Output of a DFT surrogate for possibly hypothetical materials:

B12Cu14Fe14W60 glass by ML-r²SCAN (remark: a learned potential made the glass; the modulus is about 15% above a fully relaxed glass's) -> Young's modulus 204 GPa
Ir4CoCa2 (R-3m), (01-15) surface by ML-r²SCAN -> γ_surf 1.67 J/m^2
C2/c CaAl4O7(110) on F-43m CdS(110) by ML-r2SCAN+rVV10 with HSE06 band edges -> valence band offset Ev(CaAl4O7) − Ev(CdS) -1.39 eV
rhombohedral Np3La4O8 (R-3m) by ML-HSE06 -> estimated band-gap energy 0.00 eV